Estimates from a network trained on simulations for possibly hypothetical materials:

[ML-r²SCAN+rVV10] MnSnS4 (space group C2/m): predicted fundamental gap including spin–orbit effects = 0.61 eV